Estimated by a model fitted to DFT

ML-r2SCAN+rVV10 predicts that P6/mmm ThNi$_{2}$ (10-10) deposited on Pm-3m Ba$_{3}$SnO (111) has a W$_{sep}$ of 2.25 J m⁻².

ML-r2SCAN+rVV10 gives R-3m KHoS$_{2}$ (0001) deposited on Pnnm RuSb$_{2}$ (101) a W$_{sep}$ of 0.34 J m⁻².